According to ML-DFT (r2SCAN), TaVN in P3m1 has a bulk modulus of 274 GPa.
According to ML-DFT (r2SCAN), SrMgAg2 in Pnma has a bulk modulus of 42 GPa.
According to ML-DFT (r2SCAN), AuNbPt₂ in P4/mmm has a bulk modulus of 226 GPa.
At the ML-DFT (r2SCAN) level, TiNbTe₄ in P2/m shows a bulk modulus of 25 GPa.
According to ML-r²SCAN+U, MnSnVO₆ in P2₁2₁2 has a bulk modulus of 182 GPa.
At the ML-DFT (r2SCAN) level, Hf3CuBe5 in Cmc21 shows a bulk modulus of 129 GPa.
According to ML-DFT (r2SCAN), Sm11In9Pt4 in Cmmm has a bulk modulus of 72 GPa.
At the ML-DFT (PBEsol) level, Ta3Al4Cu8 in Cm shows a bulk modulus of 170 GPa.
According to ML-r²SCAN+rVV10, Zn₃Pt₂Au₃ in P6̄2m has a bulk modulus of 167 GPa.
According to ML-DFT (r2SCAN), CaYAgGe in F4̄3m has a bulk modulus of 61 GPa.
At the ML-DFT (r2SCAN) level, TiFeCoSi in F4̄3m shows a bulk modulus of 215 GPa.
According to ML-DFT (r2SCAN), ReRu₁₅P₆₄ in C2 has a bulk modulus of 153 GPa.